Formula & Symmetry & Case & Functional & Migration barrier E_m [eV] \\
\hline
Zn2MnHf & Pnnm & vacancy-mediated Hf self-diffusion, path: the easiest & ML-r²SCAN on a learned potential's paths & 1.49 \\